According to ML-r²SCAN, AcLaAl2F12 (R-3m) has a ΔH_f of -3.92 eV/atom.
At the ML-r2SCAN+U level, Sr3CoPaO7 (R3) shows a conduction-band effective mass of 9.5 m0.
At the ML-HSE level, the (42-1) surface of Sr2Ag2TiSe5 (C2/m) (from the bulk band edges) shows an IP of 4.97 eV.
At the ML-r2SCAN+rVV10 level, non-crystalline silicon calcium oxynitride (Ca/(Si+Ca) = 0.26, N/(N+O) = 0.49) (remark: a learned potential made the glass) shows a mass density ρ_m of 2.83 g/cm3.